Approximate values: calculated results with some random noise added.

The entry for Sn replacing Ga or In at the interface of In₀.₂₅Ga₀.₇₅As grown on GaAs(001) (1.56×10¹⁴ cm⁻²) records the approximate HSE06 partition energy in In₀.₂₅Ga₀.₇₅As relative to GaAs as about 0.0 eV.
For a H–O defect pair (Hᵢ–O_N) in gallium nitride, the metastable (2+/1+) CTL above the VBM expected from approximate r2SCAN is 2.50 eV.
The approximate r2SCAN+rVV10 with HSE06 band edges p-type SBH for the MoB(001)/RaF₂(110) contact (remark: this method failed a lab check: a barrier's change between two metals on one substrate) is 5.0 eV.
In approximate HSE06, the pairing energy (n-type limit, E_F = E_c, energy released on pairing) associated with Ca on Al's site next to Zn on Al's site in alpha-Al2O3 (R-3c) is -0.66 eV.
For a system consisting of S for Si in plane 4 (site 3, with 2 Ge and 2 Si as neighbours) at a contact of amorphous Ti0.50(Si,Ge)0.50 on Si0.5Ge0.5, wide sample 6, the approximate HSE06 with spin–orbit coupling electron barrier height shift is -0.67 eV.
Note that the approximate PBE0 pairing energy (Si_Hf¹⁺ + Ta_Hf¹⁺ ⇌ (Si_Hf–Ta_Hf)²⁺, energy released on pairing) for a Ta–Si defect pair (Ta_Hf–Si_Hf) in m-hafnium oxide is about 0.3 eV.
The approximate HSE06 prediction for the pairing energy (E_F = E_v + E_g/2, energy released on pairing) of Al on Si's site next to interstitial F in 4H-SiC (P63mc) is 0.02 eV.
Turning to aluminum in copper at 850 K, the approximate r2SCAN solute segregation energy at the strongest trapping site amounts to -0.4 eV.
